- BaCuAsF (space group P4/nmm): ML-r2SCAN bulk modulus 60 GPa
- Dy3Cu13Sb2 (space group P6/mmm): ML-r2SCAN bulk modulus 114 GPa
- Bi3Nb12LaO36 (space group P1): ML-r2SCAN bulk modulus 112 GPa
- SrNb2N3 (space group P63mc): ML-r2SCAN bulk modulus 218 GPa
- LiFeAsWO6 (space group P-1): ML-r2SCAN+U bulk modulus 71 GPa
- RbCo4CuMo2Br3O14 (space group C2/m): ML-r2SCAN+U bulk modulus 41.5 GPa
- Sr3Y2Ge3O12 (space group Ia-3d): ML-r2SCAN bulk modulus 114 GPa
- K18Ba5Te4Se7O3 (space group Fd-3m): ML-r2SCAN+rVV10 bulk modulus 22.9 GPa
- ordered Ta0.5Nb2.5Ru2 (space group C2/m): ML-r2SCAN bulk modulus 237 GPa
- CsTiCu4Se6 (space group Imm2): ML-r2SCAN bulk modulus 30.4 GPa
- Zn2SiO4 (space group I-42d): ML-r2SCAN+U+rVV10 bulk modulus 151 GPa
- HgBe2Ge (space group I-4m2): ML-LDA bulk modulus 81 GPa
- Zr8ZnC4 (space group I4/m): ML-r2SCAN bulk modulus 133 GPa
- ScPtFeO (space group Pmmm): ML-r2SCAN bulk modulus 170 GPa
- In5Os2O12 (space group C2/m): ML-r2SCAN bulk modulus 176 GPa
- ScTi2O4N (space group Cmcm): ML-r2SCAN bulk modulus 191 GPa
- Ta3Ga2Li2 (space group C2/m): ML-r2SCAN bulk modulus 114 GPa
- Cu3Ni2W2S11 (space group P3): ML-r2SCAN+rVV10 bulk modulus 36.4 GPa
- In3SbS4 (space group R-3m): ML-r2SCAN+rVV10 bulk modulus 45.9 GPa
- Hf2TaPd3C3 (space group Cmm2): ML-r2SCAN bulk modulus 220 GPa
- C11H13N2O5PZn (space group P21): ML-r2SCAN+rVV10 bulk modulus 19.3 GPa
- Zn3Ga10Ti3Sb16 (space group P-43n): ML-r2SCAN bulk modulus 55 GPa
- HfOsGe (space group F-43m): ML-r2SCAN bulk modulus 179 GPa
- PdRuTa2 (space group Pmmm): ML-r2SCAN bulk modulus 246 GPa
- LaPtGa5 (space group P4/mmm): ML-r2SCAN bulk modulus 83 GPa
- CaB2S4 (space group R3): ML-r2SCAN bulk modulus 37.7 GPa
- Y2PdSn4 (space group Amm2): ML-r2SCAN bulk modulus 72 GPa
- BaMgCdSe3 (space group P-31m): ML-r2SCAN bulk modulus 48.2 GPa
- Sc2B2O (space group P1): ML-r2SCAN bulk modulus 176 GPa
- BaPdZnGa (space group R3m): ML-r2SCAN bulk modulus 54 GPa
- AgMnTi2O6 (space group P-1): ML-r2SCAN+U bulk modulus 116 GPa
- NiPt2Zn (space group Cmmm): ML-r2SCAN bulk modulus 217 GPa